# Learned estimates of DFT results for known or invented materials (not first-principles results)

[ML-r2SCAN+U+rVV10] orthorhombic Cu2Ca2O5 (Pna2_1, no. 33): bulk modulus = 81 GPa